Estimated by a model fitted to DFT

ML-estimated HSE06 run on monoclinic ZrO2 (space group #14), Al-Mn pair (Al_Zr–Mn_i) (remark: shallow levels aren't counted) finished: transition level above valence band (+3/+2) = 1.59 eV